A machine-learned model estimated all of the following values to approximate the stated functional; they are not calculations or measurements. Some random noise has been added.

At the ML-HSE06 level, the neutral binding energy (referenced to the two isolated neutral defects, positive if pairing is favoured) for a pair of adjacent defects in silicon comprising the Te_Si substitutional defect and the Sc_Si substitutional defect is 2.69 eV.
[ML-HSE06] The binding energy (neutral pair relative to its separate neutral parts, positive if bound) for the Ga-on-Si substitution and Pd on the Si sublattice on neighbouring sites in silicon is about 0.3 eV.
As for SiGe with Sn at a site normally held by Ge sitting right next to Ag on the Si sublattice, the binding energy (cost of moving the two defects far apart, all species neutral) with ML-HSE06 comes out at about 0.10 eV.
The value we adopt for the ML-HSE06 defect-pair binding energy of SiGe, ordered as zinc blende (the real alloy is random) with a single C atom replacing Si sitting right next to an extra F atom between lattice sites (remark: all defects neutral) is 0.7 eV.
Note that the ML-HSE06 cluster binding energy (isolated neutral vacancy and dopants minus the neutral cluster) for the CSi3V complex in germanium is -0.4 eV.
With exchange and correlation described by ML-HSE06, the complex binding energy (sum of the two neutral formation energies minus that of the neutral pair) for F at a site normally held by Si paired with an interstitial S atom at nearest-neighbour distance in SiGe, ordered as zinc blende (the real alloy is random) is 3.3 eV.
The ML-HSE06 result for the attachment energy (one extra neutral interstitial joining a neutral cluster, positive if bound) of the defect in silicon made by adding the Fe_i defect to the dopant-decorated vacancy BiV is about 2.6 eV.
For an extra vanadium atom between lattice sites adjacent to Al substituting for Ge in SiGe, the binding energy (neutral pair relative to its separate neutral parts, positive if bound) at the ML-HSE06 level of theory is about 1.6 eV.
Within the ML-HSE06 approximation, the binding energy (drop in energy from two distant neutral defects to one neutral pair) for the Al_Ge substitutional defect and one Bi atom in place of a host Si atom on neighbouring sites in SiGe takes the value about 1.7 eV.
